Predictions of a model fitted to DFT for materials that may not exist:

According to ML-r²SCAN+rVV10, CaPdSn2 [R3m] has a compression modulus of 61 GPa. At the ML model of a dielectric-dependent hybrid+SOC level, the interface of YAl0.5Sc0.5O3 with KTaO3, strained to SrTiO3 (001) (remark: this method failed a lab check) shows a hole barrier from the first layer into the second layer of 0.03 eV. At the ML-DFT-r2SCAN level, crystalline MoMg on ZrO2 (remark: a learned potential made the glass) shows an unrelaxed interfacial separation energy per unit area of 2.77 J m-2. At the ML-DFT-HSE06 level, a tungsten atom occupying an antimony lattice site (WSb) in AgCu2SbS4 [I-42m] (remark: further charges may be stable) shows a (+/0) defect level above the top of the valence band of 0.71 eV. At the ML-HSE06+SOC level, the interface of InAsP (P fraction 0.25) with InAsP (P fraction 0.4375), strained to In0.625Al0.375As (001) (remark: this method failed a lab check) shows a hole barrier from the first layer into the second layer of 0.11 eV. According to ML-r²SCAN+rVV10, the YAlO3(001)–Bi(0001) interface (remark: this method failed a lab check) has an ideal work of separation of 0.40 J m-2. According to ML-DFT-r2SCAN, Y5Au2Sb [I4/mcm] has a G of 26.4 GPa. According to ML-DFT-r2SCAN, CaScSn6 [P4/mmm] has a compression modulus of 56 GPa. At the ML-DFT-r2SCAN level, a dilute Sb solute in Ru [P63/mmc] shows an enthalpy of solution from the pure element of 1.01 eV. At the ML-DFT-r2SCAN level, amorphous W60Ta30Cu10 (remark: a learned potential made the glass) shows a mass density ρ_m of 16.65 g/cm^3. According to ML-DFT-r2SCAN, a (001) slab of hafnium dioxide (HfO2) [P2_1/c] (from the bulk band edges) has an ionization energy of 7.73 eV. According to ML-DFT-r2SCAN, Ba2As2O5 [Pnma] has an effective hole mass of 2.07 m₀. At the ML-r²SCAN+D3 level, amorphous Se0.49Te0.31As0.2 (remark: a learned potential made the glass) shows a formation energy per atom of 0.05 eV per atom. At the ML-r²SCAN+rVV10 with HSE06 band edges level, Fm-3m BaSe(100) on P21 HfZrO4(10-2) [ferroelectric hafnia (210)] shows a hole barrier from the film into the substrate of 2.12 eV. According to ML-DFT-r2SCAN, CoRu2 [Pmma] has a compression modulus of 278 GPa. According to ML-r²SCAN+rVV10, an In(101) (I4/mmm)/SrNbO3(010) (Pnma) junction (remark: this method failed a lab check) has an ideal work of separation of 1.20 J m-2.